crystal, method, remark, φ_Bn [eV]
SrSi/c-BN(001) contact, ML-r2SCAN with HSE06 band edges, this method failed a lab check, 2.8
TaAl3/InAs(100) contact, ML-r2SCAN with HSE06 band edges, this method failed a lab check, -0.5
FeZn13 on ZnO(10-10), ML-r2SCAN with HSE06 band edges, this method failed a lab check, 0.0
Hf2Pd/4H-SiC(0001) contact, ML-r2SCAN with HSE06 band edges, this method failed a lab check, 1.1
PtSb/GaN(0001) contact, ML-r2SCAN with HSE06 band edges, this method failed a lab check, 0.9
CrB on SiGe(110), ML-r2SCAN with HSE06 band edges, this method failed a lab check, 0.6
TiCu2Al/ZnO(000-1) contact, ML-r2SCAN with HSE06 band edges, this method failed a lab check, 0.2
Nb5Si3 on Cd2SeTe(001), ML-r2SCAN with HSE06 band edges, this method failed a lab check, 0.0
YZn12 on InGaP2(110), ML-r2SCAN with HSE06 band edges, this method failed a lab check, 0.7
YPb3/Si(111) contact, ML-r2SCAN with HSE06 band edges, this method failed a lab check, 0.3
VB2/AlSb(110) contact, ML-r2SCAN with HSE06 band edges, this method failed a lab check, 0.8
"RhO2/Si(110) contact, with Ga segregation", ML-r2SCAN with HSE06 band edges, this method failed a lab check, 0.6
LaB6/AlGaN2(000-1) contact, ML-r2SCAN with HSE06 band edges, this method failed a lab check, 1.8
NiGe/β-Ga2O3(100) contact, ML-r2SCAN with HSE06 band edges, this method failed a lab check, 0.6
ScRh3/c-BN(110) contact, ML-r2SCAN with HSE06 band edges, this method failed a lab check, 3.0
NiSi2/Ge(100) contact, ML-r2SCAN with HSE06 band edges, this method failed a lab check, 0.6
W/4H-SiC(0001) contact, ML-r2SCAN with HSE06 band edges, this method failed a lab check, 1.2
Pd2As/InP(100) contact, ML-r2SCAN with HSE06 band edges, this method failed a lab check, 0.5
FeGe on GaAs(110), ML-r2SCAN with HSE06 band edges, this method failed a lab check, 0.6
Gd/SiGe(110) contact, ML-r2SCAN with HSE06 band edges, this method failed a lab check; 4f levels left out, 0.6
PdCoO2/AlGaN2(10-10) contact, ML-r2SCAN with HSE06 band edges, this method failed a lab check, 2.4
"Sc2Pt on Si(110), with segregated Ga", ML-r2SCAN with HSE06 band edges, this method failed a lab check, 0.4
ZrNi2Ga/SiGe(110) contact, ML-r2SCAN with HSE06 band edges, this method failed a lab check, 0.6
Ti3Cu4/4H-SiC(0001) contact, ML-r2SCAN with HSE06 band edges, this method failed a lab check, 1.2